crystal	space group	functional	bulk modulus [GPa]
tetragonal Hf6ZnIn	P4/mmm, tetragonal	ML-r2SCAN	111
hexagonal Sr2Pt7Al12	P-6, hexagonal	ML-r2SCAN	125
orthorhombic lithium dihydrogen phosphite	Pna2_1, orthorhombic	ML-r2SCAN	25.8
triclinic RbMnAs2O7	P-1, triclinic	ML-r2SCAN+U	46.4
rhombohedral Ca2TiZn4Ga	R3m, rhombohedral	ML-PBEsol	62
tetragonal MnScPd2Se6	P4mm, tetragonal	ML-r2SCAN	56
orthorhombic Sr4Ge3Si	Pmm2, orthorhombic	ML-r2SCAN	42.6
tetragonal MgZr4Ag	P4/mmm, tetragonal	ML-r2SCAN	84
monoclinic HgIn3SbP	P2_1/m, monoclinic	ML-r2SCAN	39.1
K2V4In3As2O17	R3	ML-r2SCAN+U	81
HfTi4Nb3B8	Amm2	ML-r2SCAN	232
cubic Ga9Mo3Y4	Pm-3m, cubic	ML-r2SCAN	106